Surrogate-model predictions

[ML-estimated r2SCAN] SiC (P63mc), +1 state of La(Si) diffusing via V(Si), 4H: migration energy = 5.86 eV